A fitted model's guesses for possibly hypothetical materials (not calculations).

Formula & Space group & Theory & Predicted electronic band gap [eV] \\
\hline
Ba3SrCoPt & No. 12 & ML-HSE06 & 0.00 \\
Sr7Bi4Se13 & C2/m & ML-HSE06 & 1.69 \\
ordered In0.2Ga0.8Sb & No. 160 & ML-HSE06 & 0.48 \\
InCrSe3 & No. 62 & ML-HSE06 & 1.78 \\
S3In2Bi4 & No. 58 & ML-HSE06 & 0.05 \\
NaAlS2 & No. 15 & ML-HSE06 & 4.49 \\
BaSn2Se3O12 & No. 14 & ML-HSE06 & 4.58 \\
NH4In8(PH4)Br10 & P1 & ML-DD-RSH-CAM with spin-orbit coupling & 2.37 \\
Ba3Ca2Te4Br2 & No. 139 & ML-HSE06 & 2.32 \\
CrWSiO8 & C2221 & ML-HSE06 & 3.18 \\
C39H31GaO4W & No. 1 & ML-HSE06 & 3.38 \\
PtSnS3 & No. 148 & ML-HSE06 & 0.49 \\